Output of a DFT surrogate for possibly hypothetical materials:

Calculations on SrLaAuO3 (Cmcm, orthorhombic) with ML-r2SCAN and r2SCAN+rVV10 yield a sub-bandgap reflectance of 0.13.